Surrogate-model predictions

cubic LaPb3(111)/hcp Er(0001) stack by ML-estimated r2SCAN+rVV10 => work of separation 2.11 J m-2
tetragonal Hf3Te2(001)/tetragonal Y2BiO2(001) stack by ML-estimated r2SCAN+rVV10 => work of separation 1.91 J m-2
orthorhombic SnS(100)/cubic VFeSb(110) stack by ML-estimated r2SCAN+rVV10 => work of separation 1.29 J m-2
monoclinic TaSe3(10-1)/trigonal Pr2O2Se(0001) stack by ML-estimated r2SCAN+rVV10 (remark: this method failed a lab check: work of separation) => work of separation 0.52 J m-2
Pm-3m HoRh(110) on Cmcm Hf3AlN(021) by ML-estimated r2SCAN+rVV10 => work of separation 3.3 J m-2
hexagonal Ti2GaC(0001)/hexagonal GaS(0001) stack by ML-estimated r2SCAN+rVV10 (remark: this method failed a lab check: work of separation) => work of separation 1.93 J m-2
Rh(001) on top of LaInO3(100) by ML-estimated r2SCAN+rVV10 (remark: this method failed a lab check: a work of adhesion's change between two substrates) => work of separation 2.12 J m-2
rhombohedral KNdS2(10-14)/cubic InP(100) stack by ML-estimated r2SCAN+rVV10 => work of separation 0.78 J m-2